Estimates for ideal, clean interfaces

With ML-estimated r²SCAN+rVV10, we obtain for ZnGeAs2 (100) with a TiAlN2 (001) [rock salt (100)] overlayer (remark: this method failed a lab check: work of separation) a separation work of 1.9 J m⁻².